2L-Sb₂S₂O by ML-r2SCAN+rVV10 (remark: this method failed a lab check) → work of separation W_sep 0.352 J/m²
bilayer HfTaSe4 by ML-r2SCAN+rVV10 (remark: this method failed a lab check) → work of separation W_sep 0.331 J/m²
2L-AlS by ML-r2SCAN+rVV10 (remark: this method failed a lab check) → work of separation W_sep 0.225 J/m²
2L-VPd₂Se₂ by ML-r2SCAN+rVV10 (remark: this method failed a lab check) → work of separation W_sep 0.436 J/m²
bilayer BaBr2 by ML-r2SCAN+rVV10 (remark: this method failed a lab check) → work of separation W_sep 0.264 J/m²
2L-InCl₃ by ML-r2SCAN+rVV10 (remark: this method failed a lab check) → work of separation W_sep 0.170 J/m²
2L-CuBr(OH) by ML-r2SCAN+rVV10 (remark: this method failed a lab check) → work of separation W_sep 0.389 J/m²
2L-CrCuTi₂Se₆ by ML-r2SCAN+rVV10 (remark: this method failed a lab check) → work of separation W_sep 0.355 J/m²